Estimates, from a fitted model

Columns: ML-estimated band gap [electronvolts]; ML-estimated bulk modulus [GPa]; ML-estimated atomic volume [Å³]
Cs₃Sb₁.₇₅Bi₀.₂₅Cl₉ = 2.86 14 33.2
GaCuAsS₄ = 1.90 39 21.3
BeAl₂C₂ = 2.44 170 10.10
Gd1.45Fe0.55O3 = 3.19 150 13.84
Sn₀.₉Hf₀.₁S₂ = 1.98 33 22.8
BiPbNO₂ (I4/mmm, no. 139) = 1.18 90 15.52
K₂LiBiCl₆ = 3.33 20 27.6
Fe₀.₈Os₀.₂P₂ = 0.41 170 13.17